Estimates for ideal, clean interfaces

{"compound": "TaN(10-10) (P-62m)/rhombohedral Ba3As2O8(01-12) stack", "method": "ML-r²SCAN+rVV10", "remark": "this method failed a lab check: work of separation", "W_sep [J m⁻²]": 1.29}
{"compound": "orthorhombic SnWO4(010)/cubic ZnS(110) stack", "method": "ML-r²SCAN+rVV10", "W_sep [J m⁻²]": 0.39}
{"compound": "hexagonal LiPd(0001)/cubic Pt(100) stack", "method": "ML-r²SCAN+rVV10", "W_sep [J m⁻²]": 4.18}
{"compound": "Ga(010)/OsO2(101) stack", "method": "ML-r²SCAN+rVV10", "remark": "this method has passed no lab check, and failed one on pairs that react", "W_sep [J m⁻²]": 2.19}
{"compound": "tetragonal TaO2(110)/monoclinic TaSb2(20-1) stack", "method": "ML-r²SCAN+rVV10", "W_sep [J m⁻²]": 0.97}
{"compound": "hexagonal CuS(0001)/tetragonal GeO2(110) stack", "method": "ML-r²SCAN+rVV10", "remark": "this method failed a lab check: work of separation", "W_sep [J m⁻²]": 0.85}
{"compound": "P42/mnm RuO2(101) on Fd-3m TiW(100) [bcc (100)]", "method": "ML-r²SCAN+rVV10", "W_sep [J m⁻²]": 5.22}
{"compound": "hexagonal CuS(0001)/orthorhombic PbCl2(001) stack", "method": "ML-r²SCAN+rVV10", "remark": "this method failed a lab check: work of separation", "W_sep [J m⁻²]": 0.43}